ML-r2SCAN+rVV10 with HSE06 band edges gives BeSe(110) [F-43m] covered by Ru(10-10) [P63/mmc] (remark: this method failed a lab check) an n-type barrier height of 1.50 eV.

ML-r2SCAN+rVV10 predicts that LiAlP2S6 in C2/c has a κL (avg., isotopically pure, 300 K, r2SCAN-BTE) of 3.7 W/m-K.

ML-r2SCAN+rVV10 predicts that the HgCl(OH) bilayer (remark: this method failed a lab check) has a separation work of 0.395 J m⁻².

ML-r2SCAN+rVV10 predicts that Pd(111) deposited on berlinite-type AlPO4(10−12) (remark: this method failed a lab check) has a work of interfacial separation per unit area of 0.71 J m⁻².

ML-r²SCAN predicts that monoclinic La2PdGe in P21/m has a predicted band gap of 0.00 eV.

ML-r²SCAN predicts that the (11-20) surface of Nb2N in P63/mmc has an E_vac − EF of 3.84 eV.

ML-r2SCAN+rVV10 with HSE06 band edges predicts that 1L GaSe in contact with Ir(110) (remark: this method failed a lab check) has an n-type barrier height of 0.99 eV.

an ML model of the study of a defect (r2SCAN, against HSE06's band edges) gives H(i) in monoclinic ordered AgCsTe0.5S1.5 in C2 (remark: further charges may be stable) a defect formation energy at mid-gap under the most favorable growth conditions of 1.10 eV.

ML-r²SCAN predicts that monoclinic ZnGa2TiO6 in P21/c has an effective mass of holes of 3.02 mₑ.

ML-r²SCAN gives tetragonal RuWO4 in I41/amd an effective mass of holes of 1.55 mₑ.

ML-r²SCAN gives monoclinic NaV2O4 in C2/c a bulk modulus B of 94 GPa.

ML-r2SCAN+rVV10 gives the (10-12) surface plane of hexagonal Ca3CrS5 in P63/mcm a surface energy per unit area of 0.79 J m⁻².